Approximate values from a learned model for known or invented materials (not simulated directly):

AgBiOS (space group P4/nmm)
functional: ML-r²SCAN
bulk modulus −V(∂P/∂V): 86 GPa

ThMoO4 (space group P21/c)
functional: ML-HSE
magnetic moment: 0.000 μ_B/atom

Li2ZnRh4Ge3 (space group P-4m2)
functional: ML-r²SCAN
interband contribution to ε_2 at 2 eV: 17.5

Y2Cl2La15 (space group R-3m)
functional: ML-r²SCAN
heat of formation with spin-orbit effects included: -0.41 eV atom⁻¹

Mg2Zr2Ge (space group C2/c)
functional: ML-r²SCAN
ρλ figure of merit along the worst transport axis: 34.4 ×10⁻¹⁶ Ω m²

BaMgCr2O8 (space group I-4m2), temperature: 300 K
functional: ML-r²SCAN
lattice contribution to the thermal conductivity with 100 nm grains: 1.04 W/(m K)

Ba2TiPdO6 (space group P63/mmc)
functional: ML-r²SCAN
hole effective mass including the polaron correction: 5.8 m_e

Ba2Ni12P7 (space group P-6)
functional: ML-r²SCAN
shear wave velocity: 2.76 km/s

La3Bi2Ag4 (space group C2/m)
functional: ML-r²SCAN
intensity reflection coefficient at 650 nm: 48.0 %

Zn4Cr4Bi2Pt5Au5 (space group P-4)
functional: ML-r²SCAN
small-sphere absorption in water over the 700–1350 nm range: 4.09 μm²/μm³

Ba2Zr3O8 (space group C2/m)
functional: ML-r²SCAN
predicted slope of the minimum direct gap vs. ln(V/V_0): -0.95 eV

Ca2CdTeO6 (space group P21/c)
functional: ML-r²SCAN
predicted slope of the minimum direct gap vs. ln(V/V_0): -6.84 eV

Y2Hf3Mn6Re4 (space group Fd-3m)
functional: ML-r²SCAN
small-sphere absorption in water over the 400–700 nm range: 12.2 μm²/μm³

ScHfSn2Sb2 (space group I-42d)
functional: ML-r²SCAN
density of states at the Fermi energy: 0.345 per eV per atom

ZnC3O3Cl (space group I-43m)
functional: ML-r2SCAN+rVV10 shifted to the HSE06 gap
η_max of an ideal 0.5 μm thick solar cell (direct transitions only): 0.0 %

RbNpN2 (space group C2/m)
functional: ML-r²SCAN
Pugh's ratio B/G: 2.08